Machine-learning estimates, not calculations

Al2O3 (space group C2/m), interstitial Ge carrying total charge -2, θ-phase / ML-r2SCAN / activation energy for migration: 1.02 eV
ZrSiO4, Cl on interstitial sites with charge +3, zircon-type / estimated HSE06 / long-range migration barrier: 1.03 eV
hexagonal La2O3, mobile interstitial Co in charge state -1 / ML-estimated r2SCAN / diffusion barrier: 0.84 eV
zinc-blende ZnSe, Ge interstitial [-2] / surrogate r2SCAN / migration barrier: 0.94 eV
β-Ga2O3, Pd in interstitial configuration in the +2 charge state / ML-HSE06 / rate-limiting migration barrier: 0.9 eV
bixbyite In2O3, Hf in interstitial configuration [+2] / ML-estimated r2SCAN / energy barrier for diffusion (excluding formation): 2.01 eV
ZrO2 (space group P42/nmc), As migration by the interstitial mechanism, tetragonal, charge +5 / estimated r2SCAN / hopping barrier for long-range diffusion: 2.71 eV
Cu2O (space group Pn-3m), interstitial Ti diffusion, cuprite, charge +3 / ML-predicted r2SCAN / migration barrier: 0.69 eV
HfZrO4 (space group Pc), Ca interstitial in charge state +2, ordered ferroelectric / ML-HSE06 / migration barrier: 2 eV
InGaZnO4, Ti_i carrying total charge +1, ordered crystalline / ML-predicted r2SCAN / migration barrier: 1.03 eV
TaC (space group Fm-3m), vacancy-mediated hafnium diffusion, rock-salt, on C's site, paired with a vacancy of C / ML-r2SCAN / activation energy for migration: 4.41 eV
AlAs, N_As + V_As complex, q = 0, zinc-blende / ML-predicted HSE06 / migration barrier: 2.7 eV
zinc-blende GaAs, W_i with charge +2 / surrogate HSE06 / diffusion barrier: 1.43 eV
SiC (space group P63mc), Mo_C–V_C pair carrying total charge +1, 4H / ML-estimated HSE06 / kinetic barrier to long-range diffusion: 5.43 eV
SiO2, Zn atom at an interstitial site carrying total charge +1, α-quartz / estimated r2SCAN / rate-limiting migration barrier: 0.1 eV
polar orthorhombic HfO2, interstitial Co atom carrying total charge +2 / ML-predicted HSE06 / long-range migration barrier: 2.84 eV